Predictions of a model fitted to DFT

[ML-DFT (r2SCAN)] amorphous Ta56La44 oxide (remark: a learned potential made the glass): ΔE_form = -3.24 eV/atom
[ML-r²SCAN and r²SCAN+rVV10] In4Se3Br6 (C2/c): clamped-ion dielectric permittivity ε(∞) = 4.87
[ML-DFT (r2SCAN)] NaCa2IO6 (P21/c), (100) surface: E_vac − E_VBM = 5.47 eV
[ML-DFT (r2SCAN)] Cs2AgCuF6 (I4/mmm): εs = 9.9